# Estimates from a network trained on simulations for known or invented materials

compound; symmetry; method; interband ε2 (5 eV)
Sc₂NiGa; R3; ML-DFT-r2SCAN; 7.7
Y₃Cd₉Ga₂; Immm; ML-DFT-r2SCAN; 5.6
Sr₂Ni₃ZnSb₄; P4̄m2; ML-r2SCAN+rVV10; 9
CaAg₂SbS₄; I4̄m2; ML-DFT-r2SCAN; 7.1
YAl7Fe9Au42C2; R3m; ML-DFT-r2SCAN; 6.1
Ca2Ni3CrGe4; P-4m2; ML-DFT-r2SCAN; 7.9
Ta₄Ru₂PdCu; R3̄m; ML-DFT-r2SCAN; 14
Y₂TiAl; P4/mmm; ML-DFT-r2SCAN; 5.4
Hf₂Mg₂Zr₇Sc₃Ru₄; R3̄m; ML-DFT-r2SCAN; 9
Zr3Ag3Zn8; Immm; ML-DFT-r2SCAN; 10
BeSn2N2; Pmc21; ML-r2SCAN+rVV10; 8.2
MgRh₆GeP₃; P6̄m2; ML-DFT-r2SCAN; 9